## SrV4O10 (strontium vanadium oxide) (Cm)
ML-r²SCAN+U results
predicted band gap Eg: 0.52 eV

## RbSc3(SeO3)2F6 (Cmc21)
ML-DFT-r2SCAN results
predicted band gap Eg: 5.07 eV

## ZrPd6Au (I41/amd)
ML-DFT-r2SCAN results
predicted band gap Eg: 0.00 eV

## MgZn3Br2F6 (P63mc)
ML-DFT-r2SCAN results
predicted band gap Eg: 3.69 eV